bismuth oxyiodide monolayer contacted by Cu₃Au(111)
functional: ML-r²SCAN+rVV10 with HSE06 band edges
remark: this method failed a lab check
Schottky barrier height for electrons: -0.45 eV

glassy SnGeAsTe (atomic ratio Sn:Ge:As:Te = 10:3:31:56)
functional: ML-r²SCAN+rVV10
remark: a learned potential made the glass
Young's modulus of elasticity: 21.5 GPa

LaSiTe₃ (111) [P2₁/c]
functional: ML-r2SCAN
E_surf: 0.32 J m-2

Mg₃Ga₂O₆ [I4/mmm], oxygen vacancy hopping, ion charge: -2, path: the easiest
functional: ML-HSE06 on a learned potential's paths
activation energy for migration: 0.77 eV